Estimates, from a fitted model

Table. ML-estimated Young's modulus [GPa].
EuCuTe is 68
Cr<sub>6</sub>V<sub>4</sub>C<sub>7</sub>O<sub>3</sub> is 333
YbB is 111
HfZrC2 is 417
Sr6As23 is 50
SbNbAl<sub>2</sub>O<sub>8</sub> is 275
Ta<sub>0.09</sub>V<sub>0.91</sub>C is 462
Sm<sub>2</sub>Ge<sub>2</sub>O<sub>7</sub> is 154